Values estimated by a neural network for possibly hypothetical materials (not simulated directly)

At the ML-DFT-r2SCAN level, ZrC on AlGaN2(0001) shows an energy per unit interface area of 0.29 J/m².
According to ML-r²SCAN+rVV10, the (10-11) surface plane of trigonal Pb2ZrO6 (space group P-31m, #162) has a VBM depth below vacuum of 7.19 eV.
At the ML-r²SCAN+rVV10 with HSE06 band edges level, trigonal SiO2(10-10)/hexagonal AgAlO2(11-20) shows a VBO (SiO2 − AgAlO2) of -1.95 eV.
According to ML-DFT-r2SCAN, hexagonal AgMnP (space group P-62m, #189) has a shear modulus of 34.9 GPa.
According to ML-r²SCAN+rVV10, Au(111) on top of CoSi(001) (remark: this method failed a lab check) has a work of separation (WoS) of 2.49 J/m².
At the ML-r²SCAN+rVV10 level, the As(01-12)–1L-GaS interface shows an unrelaxed interfacial cleavage energy of 0.29 J/m².
According to ML-DFT-r2SCAN, triclinic UPd3Li4 (space group P1, #1) has an E_f of -0.42 eV per atom.
At the ML-r²SCAN+rVV10 level, amorphous Bi23Se77 (remark: a learned potential made the glass) shows a density of 5.37 g/cc.
At the ML-r²SCAN+rVV10 with HSE06 band edges level, Pnnm RuAs2(010) on Fm-3m Li2Te(110) shows a VBO (RuAs2 − Li2Te) of 0.49 eV.
According to ML-DFT-r2SCAN, the (0 0 1) surface plane of orthorhombic Ni2Mg3Si4 (space group Pmma, #51) has a γ_surf of 0.98 J/m².
According to ML-r²SCAN+rVV10, trigonal TlGe2Te3 (space group P-31m, #162) has a shear modulus of 13.8 GPa.
At the ML-DFT-r2SCAN level, the Co–La antisite pair in monoclinic Zn2CoLa4 (space group P2_1/m, #11) (charge: 0) shows an energy required to interchange two atoms on nearby lattice sites of 2.60 eV.
At the ML-DFT-r2SCAN level, tetragonal SnInPd14 (space group P4/mmm, #123) shows a plasma frequency ω_p of 4.25 eV.
At the ML-DFT-r2SCAN level, the Hg–Bi antisite pair in monoclinic HgBi2O4 (space group C2/m, #12) (charge: 0) shows an energy required to interchange two atoms on nearby lattice sites of 1.28 eV.
According to ML-DFT-r2SCAN, the (11-20) surface plane of rhombohedral SnCuLi5 (space group R3m, #160) has a γ_surf of 0.64 J/m².
At the ML-r²SCAN+rVV10 level, amorphous 49.4SnO2–17.6Al2O3–32.9SiO2 (mol%) (remark: a learned potential made the glass) shows an E of 110 GPa.